# ML estimates for materials that may not exist

Pb(OH)I [Pnma], N on O's site by ML-r2SCAN with HSE06 band edges (remark: further charges may be stable) → ε(−1/0) − E_v 0.94 eV